Machine-learning estimates, not calculations

## Pm-3m YMg(100) on Fm-3m La(100)
ML-predicted r²SCAN+rVV10 results
work of separation W_sep: 2.04 J/m2

## P42/mnm MoO2(001) on I4/mmm Ba2ZrS4(001)
ML-predicted r²SCAN+rVV10 results
remark: this method failed a lab check: work of separation
work of separation W_sep: 1.4 J/m2

## BaNb₄O₆ (001) (P4/mmm)/Ta₂B (211) (I4/mcm) interface
ML-predicted r²SCAN+rVV10 results
work of separation W_sep: 2.27 J/m2

## NbIr (101) (P4/mmm)/AlF₃ (0001) (R-3c) interface
ML-predicted r²SCAN+rVV10 results
remark: this method failed a lab check: work of separation
work of separation W_sep: 1.35 J/m2

## Mg₂Si (110) (Fm-3m)/OsSb₂ (010) (Pnnm) interface
ML-predicted r²SCAN+rVV10 results
work of separation W_sep: 1.35 J/m2

## TaP (001) (I4₁md)/TiTe₂ (0001) (P-3m1) interface
ML-predicted r²SCAN+rVV10 results
work of separation W_sep: 2.31 J/m2

## WC (10-11) (P-6m2)/Zr₃O (10-11) (R-3c) interface
ML-predicted r²SCAN+rVV10 results
work of separation W_sep: 3.77 J/m2

## SrBi₂O₄ (100) (C2/m)/Cu₂CdSiTe₄ (110) (I-42m) interface
ML-predicted r²SCAN+rVV10 results
work of separation W_sep: 0.42 J/m2